Approximate values from a learned model for possibly hypothetical materials (not calculations):

When ordered Mg2.25Cd0.75InPS3 [Pna21, No. 33] is calculated with ML-HSE06 hybrid DFT, the predicted E_gap is 2.5 eV.
When TaRh2Cu [Fm-3m] is calculated with ML-HSE06 hybrid DFT, the predicted E_gap is 0.0 eV.
When Bi2Mg2Li4Se [P-3m1, No. 164] is calculated with ML-HSE06 hybrid DFT, the predicted E_gap is 1.2 eV.
When Zn3Te2S [P3m1, No. 156] is calculated with ML-HSE06 hybrid DFT, the predicted E_gap is 1.2 eV.
When NiAuBi [F-43m] is calculated with ML-HSE06 hybrid DFT, the predicted E_gap is 0.0 eV.
We ran ML-HSE06 hybrid DFT on HfSc2CaP4 [P2/m, No. 10] and found that its predicted E_gap is 0.0 eV.
We ran ML-DD-r2SCANH with spin-orbit coupling on Ag2Ga7AlSe13 [I-4, No. 82] and found that its predicted E_gap is 2.2 eV.
We ran ML-HSE06 hybrid DFT on ScLuTe2Se2 [C2/c, No. 15] and found that its predicted E_gap is 1.0 eV.
We ran ML-DD-RSH-CAM on Zr6O12BN [P-6, No. 174] and found that its predicted E_gap is 5.0 eV.
We ran ML-HSE06 hybrid DFT on InAs2O6 [P21/c, No. 14] and found that its predicted E_gap is 2.2 eV.
We ran ML-HSE06 hybrid DFT on Sm(IO3)3·2H2O [P-1] (remark: 4f levels left out) and found that its predicted E_gap is 5.2 eV.
When NaAsF6 [Fm-3m, No. 225] is calculated with ML-HSE06 hybrid DFT, the predicted E_gap is 8.2 eV.
We ran ML-HSE06 hybrid DFT on AgYSrTe3 [C2/m, No. 12] and found that its predicted E_gap is 1.1 eV.
When CsBC7 [P63/mmc, No. 194] is calculated with ML-HSE06 hybrid DFT, the predicted E_gap is 0.1 eV.
We ran ML-DD-r2SCANH with spin-orbit coupling on LiNbTeO6 [P42nm] and found that its predicted E_gap is 4.5 eV.
When GaSeF [R3m, No. 160] is calculated with ML-HSE06+D3, the predicted E_gap is 3.3 eV.